Estimated by a model fitted to DFT

Task: estimate the surrogate r²SCAN+rVV10 result for Im-3m Nb(110) on Fd-3m LaRu2(110).
Answer: work of separation 4.26 J/m²

Task: estimate the surrogate r²SCAN+rVV10 result for Fd-3m TiW(111) [bcc (111)] on Fm-3m K2PtCl6(111) (remark: this method failed a lab check: work of separation).
Answer: work of separation 1.91 J/m²

Task: estimate the surrogate r²SCAN+rVV10 result for TaP(101) grown on In(101).
Answer: work of separation 1.92 J/m²

Q: What does surrogate r²SCAN+rVV10 give for TiRe(100) grown on SrCl$_{2}$(111) (remark: this method failed a lab check: work of separation)?
A: The work of separation is 0.6 J/m².

Task: estimate the surrogate r²SCAN+rVV10 result for Au(111) grown on BaPd(010).
Answer: work of separation 1.65 J/m²

Q: What does surrogate r²SCAN+rVV10 give for Mo$_{3}$Ge(111) grown on MnPS$_{3}$(001) (remark: this method failed a lab check: work of separation)?
A: The work of separation is 2 J/m².

Q: What does surrogate r²SCAN+rVV10 give for V$_{3}$Si(100) grown on CoSi$_{2}$(111)?
A: The work of separation is 4.02 J/m².

Task: estimate the surrogate r²SCAN+rVV10 result for P6/mmm LaGa2(0001) on Pm-3m AuZn(100).
Answer: work of separation 2.64 J/m²

Task: estimate the surrogate r²SCAN+rVV10 result for Sr(001) deposited on X2 oxyorthosilicate-type Y$_{2}$SiO$_{5}$(001) (remark: this method failed a lab check: a work of adhesion's change between two substrates).
Answer: work of separation 1.02 J/m²

Task: estimate the surrogate r²SCAN+rVV10 result for Fm-3m Th(111) on Fm-3m Au(100).
Answer: work of separation 3.37 J/m²

Task: estimate the surrogate r²SCAN+rVV10 result for ThNi$_{2}$(10$\bar{1}$0) grown on RuAl(110).
Answer: work of separation 4.18 J/m²

Task: estimate the surrogate r²SCAN+rVV10 result for Pm(0001) grown on Al(111).
Answer: work of separation 2.45 J/m²